Machine-learning estimates, not calculations

Compound & System & Method & Migration barrier [eV] \\
\hline
3C-carborundum & nitrogen diffusing interstitially, charge state +3 & surrogate HSE06 hybrid DFT & 2.63 \\
monoclinic zirconium oxide & vacancy-assisted diffusion of substitutional arsenic on oxygen sites, charge state +1 & ML-estimated r2SCAN meta-GGA & 2.6 \\